Formula & Method & Remark & Ideal work of separation [J m⁻²] \\
\hline
CoAl(110) on In2O3(110) (bixbyite structure) & ML-r2SCAN+rVV10 & this method failed a lab check & 2.0 \\
rhombohedral perovskite-structured lanthanum aluminate (11−20) covered by tungsten(110) & ML-r2SCAN+rVV10 & this method failed a lab check & 1.9 \\
rhombohedral oxyfluoride-structured yttrium oxyfluoride (0001) covered by gold(001) & ML-r2SCAN+rVV10 & this method failed a lab check & 0.5 \\
Sn(100) on MgWO4(010) (wolframite structure) & ML-r2SCAN+rVV10 & this method failed a lab check & 0.4 \\
CoAl(110) on Ti2N(111) (anti-rutile structure) & ML-r2SCAN+rVV10 & this method failed a lab check & 3.1 \\
N-terminated antiperovskite-structured Ti$_{3}$AlN(111) covered by titanium nitride (001) & ML-r2SCAN+rVV10 & this method failed a lab check & 2.2 \\
Ti-terminated 211 MAX-structured titanium tin carbide (0001) covered by platinum(001) & ML-r2SCAN+rVV10 & this method failed a lab check & 6.3 \\
Ru(0001) on Sn-ended SrSnO3(010) (orthorhombic perovskite structure) & ML-r2SCAN+rVV10 & this method failed a lab check & 2.3 \\
rock salt-structured zirconium carbide (110) covered by Cu$_{3}$Au(111) & ML-r2SCAN+rVV10 & this method failed a lab check & 3.2 \\
CrB-structured yttrium monosilicide (111) covered by antimony(0001) & ML-r2SCAN+rVV10 & this method failed a lab check & 0.9 \\
W5Si3-structured pentamolybdenum trisilicide (101) covered by thallium(0001) & ML-r2SCAN+rVV10 & this method failed a lab check & 1.7 \\
rock salt-structured zirconium carbide (110) covered by nickel monoaluminide (110) & ML-r2SCAN+rVV10 & this method failed a lab check & 3.6 \\
Ti-terminated aluminium diboride-structured titanium diboride (0001) covered by barium(110) & ML-r2SCAN+rVV10 & this method failed a lab check & 1.9 \\
indium oxide (0001) (corundum type) covered by bismuth(0001) & ML-r2SCAN+rVV10 & this method failed a lab check & 0.7 \\
B-terminated aluminium diboride-structured tantalum diboride (0001) covered by titanium aluminide (101) & ML-r2SCAN+rVV10 & this method failed a lab check & 4.3 \\
scheelite-structured strontium molybdate (112) covered by nickel monoaluminide (110) & ML-r2SCAN+rVV10 & this method failed a lab check & 0.7 \\
Co(0001) on MgCO3(10−14) (calcite structure) & ML-r2SCAN+rVV10 & this method failed a lab check & 0.6 \\
caesium chloride-structured ruthenium monosilicide (110) covered by iron(110) & ML-r2SCAN+rVV10 & this method failed a lab check & 4.4 \\
Hf(0001) on TiC(110) (rock salt structure) & ML-r2SCAN+rVV10 & this method failed a lab check & 5.4 \\
Ni(111) on ZrSi(111) (FeB structure) & ML-r2SCAN+rVV10 & this method failed a lab check & 3.9 \\
Ir(001) on Li2SiO3(100) (lithium metasilicate structure) & ML-r2SCAN+rVV10 & this method failed a lab check & 0.7 \\
δ-MoN-structured molybdenum mononitride (0001) covered by thallium(0001) & ML-r2SCAN+rVV10 & this method failed a lab check & 1.4 \\
MoSi-terminated A15-structured trimolybdenum silicide (001) covered by yttrium(0001) & ML-r2SCAN+rVV10 & this method failed a lab check & 3.4 \\
alumina(01−12) (corundum type) covered by antimony(0001) & ML-r2SCAN+rVV10 & this method failed a lab check & 0.4 \\
Sn-terminated orthorhombic perovskite-structured strontium stannate (010) covered by magnesium(0001) & ML-r2SCAN+rVV10 & this method failed a lab check & 2.6 \\
matlockite-structured bismuth oxychloride (001) covered by platinum(001) & ML-r2SCAN+rVV10 & this method failed a lab check & 0.6 \\
olivine-structured beryllium aluminate (100) covered by thallium(0001) & ML-r2SCAN+rVV10 & this method failed a lab check & 0.9 \\
CrB-structured yttrium monosilicide (010) covered by gold(001) & ML-r2SCAN+rVV10 & this method failed a lab check & 2.7 \\
rock salt-structured vanadium nitride (001) covered by titanium aluminide (101) & ML-r2SCAN+rVV10 & this method failed a lab check & 2.4 \\
FeSi-structured rhodium silicide (110) covered by palladium(111) & ML-r2SCAN+rVV10 & this method failed a lab check & 3.7 \\
Ru(0001) on W2C(111) (ζ-Fe2N structure) & ML-r2SCAN+rVV10 & this method failed a lab check & 4.4 \\
FeB-structured zirconium monosilicide (111) covered by palladium(111) & ML-r2SCAN+rVV10 & this method failed a lab check & 4.3 \\